{"compound": "BaSeO4", "space_group": "Cmcm, orthorhombic", "system": "interstitial Ba (Ba_i)", "method": "ML-HSE06", "remark": "further charges may be stable", "trap level Et − Ev (0/1+) [eV]": 3.69}
{"compound": "Ti2VBeZn2", "space_group": "Cmcm, orthorhombic", "system": "(1 1 1) surface", "method": "ML-r²SCAN", "surface formation energy [J m-2]": 2.10}
{"compound": "Cu4GePdO6", "space_group": "Pmn21, orthorhombic", "system": "substitutional Zn impurity at the Ge site (Zn_Ge)", "method": "ML-r2SCAN with HSE06 band edges", "remark": "further charges may be stable", "trap level Et − Ev (0/1+) [eV]": 0.31}
{"compound": "CaSnO3", "space_group": "P212121, orthorhombic", "system": "neutral Sn monovacancy (V_Sn), under tin-rich conditions", "method": "ML-r²SCAN", "formation energy [eV]": 9.87}
{"compound": "Be2AlPN4", "space_group": "I-42m, tetragonal", "method": "ML-r2SCAN+rVV10", "E_form [eV/atom]": -1.34}
{"compound": "amorphous In70Sn16Ga14 oxide", "method": "ML-r2SCAN+rVV10", "remark": "a learned potential made the glass", "tensile modulus [GPa]": 113}
{"compound": "zinc-blende ZnTe(110)/hexagonal K3As(0001)", "method": "ML-r2SCAN+rVV10 with HSE06 band edges", "valence band offset ΔEv (positive if lower in K3As) [eV]": -1.35}
{"compound": "Hf2Mg2VPC3N3", "space_group": "P21/m, monoclinic", "system": "(1 0 -1) surface", "method": "ML-r²SCAN", "work function φ [eV]": 3.34}
{"compound": "Al(111) deposited on LiTaO3(10−10)", "method": "ML-r2SCAN+rVV10", "remark": "this method failed a lab check", "work of separation (WoS) [J m-2]": 1.04}
{"compound": "HgGa4As4Se", "space_group": "R3m, rhombohedral", "system": "As monovacancy (V_As)", "method": "ML-DD-RSH-CAM", "remark": "further charges may be stable", "trap level Et − Ev (1-/0) [eV]": 0.85}
{"compound": "W(110) deposited on LaScO3(100)", "method": "ML-r2SCAN+rVV10", "remark": "this method failed a lab check", "work of separation (WoS) [J m-2]": 2.02}
{"compound": "La6RhZn2", "space_group": "P-62m, hexagonal", "method": "ML-r²SCAN", "E_form [eV/atom]": -0.32}
{"compound": "a-Ge–Sb–Te–Se (16 at.% Ge, 24 at.% Sb, 6 at.% Te and 54 at.% Se)", "method": "an ML model of a learned potential", "volumetric mass density [g cm⁻³]": 4.80}
{"compound": "La4Y6Mn3Fe2Si15Pt20", "space_group": "Amm2", "method": "ML-r²SCAN", "G [GPa]": 63}
{"compound": "SrCa2GeI2", "space_group": "F222, orthorhombic", "method": "ML-r2SCAN+rVV10", "electron band mass [m_e]": 0.43}
{"compound": "Ti8Sn4Sb3S9", "space_group": "P4/mmm, tetragonal", "system": "neutral Sb monovacancy (V_Sb), under antimony-rich conditions", "method": "ML-r2SCAN+rVV10", "formation energy [eV]": 0.83}